dicobalt silicide (101) [Pnma]/lanthanum copper oxysulfide (102) [P4/nmm] junction by ML-r2SCAN+rVV10 (remark: this method failed a lab check) → work of separation 1.89 J/m²
tantalum(100) [Im3̄m]/AlInP₂(100) [P4̄m2] [zincblende (110)] junction by ML-r2SCAN+rVV10 (remark: this method failed a lab check) → work of separation 3.09 J/m²
titanium trialuminide (101) [I4/mmm]/Pt₃Ge(101) [I4/mcm] junction by ML-r2SCAN+rVV10 (remark: this method failed a lab check) → work of separation 4.47 J/m²
Nb₃Si₂(100) [P4/mbm]/zirconium pentatelluride (010) [Cmcm] junction by ML-r2SCAN+rVV10 (remark: this method failed a lab check) → work of separation 1.81 J/m²
ThCu₂P₂(0001) [P3̄m1]/lanthanum oxide (011̄1) [P3̄m1] junction, coincidence cell 2 by ML-r2SCAN+rVV10 (remark: this method failed a lab check) → work of separation 0.92 J/m²
silicon(111) [Fd3̄m]/copper indium diselenide (110) [I4̄2d] junction by ML-r2SCAN+rVV10 (remark: this method failed a lab check) → work of separation 1.64 J/m²
cobalt(0001) [P6₃/mmc]/Cr₅B₃(112) [I4/mcm] junction by ML-r2SCAN+rVV10 (remark: this method failed a lab check) → work of separation 4.94 J/m²
MnIr(101) [P4/mmm]/titanium monosilicide (110) [Pnma] junction by ML-r2SCAN+rVV10 (remark: this method failed a lab check) → work of separation 3.78 J/m²
gold(100) [Fm3̄m]/Sc₃InN(100) [Pm3̄m] junction by ML-r2SCAN+rVV10 (remark: this method failed a lab check) → work of separation 3.28 J/m²
Ta₃Al₂C(100) [P4₁32]/AuSn₄(001) [Ccce] junction by ML-r2SCAN+rVV10 (remark: this method failed a lab check) → work of separation 2.57 J/m²
molybdenum disulfide (0001) [P6₃/mmc]/CaAg(001) [Cmcm] junction by ML-r2SCAN+rVV10 (remark: this method failed a lab check) → work of separation 0.98 J/m²
P63mc AlN(10-10) on F-43m ZnS(110) by ML-r2SCAN+rVV10 (remark: this method failed a lab check) → work of separation 1.17 J/m²
P21/c XeF3(10-1) on P-421m AgYTe2(100), fit 2 by ML-r2SCAN+rVV10 (remark: this method failed a lab check) → work of separation 2.05 J/m²
P6/mmm NbAu2(10-10) on F-43m CdS(110) by ML-r2SCAN+rVV10 (remark: this method failed a lab check) → work of separation 2.27 J/m²
lanthanum oxyorthosilicate (101̄) [P2₁/c]/zirconia(111) [Fm3̄m] junction by ML-r2SCAN+rVV10 (remark: this method failed a lab check) → work of separation 1.12 J/m²
titanium carbide (100) [Fm3̄m]/HZO(001) [P1̄] [baddeleyite (001)] junction by ML-r2SCAN+rVV10 (remark: this method failed a lab check) → work of separation 1.94 J/m²
Fm-3m HfN(100) on P63/mmc La(0001) by ML-r2SCAN+rVV10 (remark: this method failed a lab check) → work of separation 2.01 J/m²
P-43m Cu3VSe4(110) on Pm-3m Ti3InN(100) by ML-r2SCAN+rVV10 (remark: this method failed a lab check) → work of separation 1.85 J/m²
nickel carbide (011̄2) [R3̄c]/lutetium(101̄0) [P6₃/mmc] junction by ML-r2SCAN+rVV10 (remark: this method failed a lab check) → work of separation 4.44 J/m²
CaMg₂Sb₂(0001) [P3̄m1]/AlO₂H(100) [Pnma] junction by ML-r2SCAN+rVV10 (remark: this method failed a lab check) → work of separation 0.55 J/m²
barium stannate (110) [Pm3̄m]/barium stannate (100) [Pm3̄m] junction by ML-r2SCAN+rVV10 (remark: this method failed a lab check) → work of separation 1.78 J/m²
copper tantalum telluride (100) [P4̄3m]/calcium stannate (010) [Pnma] junction by ML-r2SCAN+rVV10 (remark: this method failed a lab check) → work of separation 0.89 J/m²
lithium(100) [Im3̄m]/calcium magnesium nitride (0001) [P3̄m1] junction by ML-r2SCAN+rVV10 (remark: this method failed a lab check) → work of separation 0.80 J/m²
P6422 TaSi2(0001) on Imma Zn2SnO4(001) [spinel (100)] by ML-r2SCAN+rVV10 (remark: this method failed a lab check) → work of separation 2.26 J/m²
Pa-3 PdAs2(100) on Fd-3m LuIr2(111) by ML-r2SCAN+rVV10 (remark: this method failed a lab check) → work of separation 3.11 J/m²
I4/mcm CuAl2(101) on P3221 SiO2(10-10) by ML-r2SCAN+rVV10 (remark: this method failed a lab check) → work of separation 2.34 J/m²
Ba₂Nb₅O₉(001) [P4/mmm]/lead iodide (0001) [P6₃mc] [4H polytype] junction by ML-r2SCAN+rVV10 (remark: this method failed a lab check) → work of separation 0.52 J/m²
P63/mcm Zr5Si3(10-10) on Fm-3m K2Te(110) by ML-r2SCAN+rVV10 (remark: this method failed a lab check) → work of separation 1.05 J/m²
trinickel phosphide (110) [I4̄]/barium peroxide (001) [I4/mmm] junction by ML-r2SCAN+rVV10 (remark: this method failed a lab check) → work of separation 1.04 J/m²
Im-3m Ta(110) on R-3m CdCN2(01-12) by ML-r2SCAN+rVV10 (remark: this method failed a lab check) → work of separation 2.49 J/m²
PbTi₃O₇(001) [P2₁/m]/calcium pyrovanadate (101) [P1̄] junction by ML-r2SCAN+rVV10 (remark: this method failed a lab check) → work of separation 1.01 J/m²
Sb₂Te₂Se(0001) [R3̄m]/barium titanate (110) [P4mm] junction by ML-r2SCAN+rVV10 (remark: this method failed a lab check) → work of separation 0.33 J/m²